1. URh2As2 in P-3m1: ML-DFT (r2SCAN) interband ε2 at 1.25 eV 28
2. Y5Ir2In4 in Pbam, orthorhombic: ML-DFT (r2SCAN) SOC-corrected formation energy -0.8 eV per atom
3. SiSn6Ge in P6/mmm, hexagonal: ML-DFT (r2SCAN) elastic tensor component C13 33 GPa
4. MgIn3 in R-3m, rhombohedral: ML-DFT (r2SCAN) B/G 4.3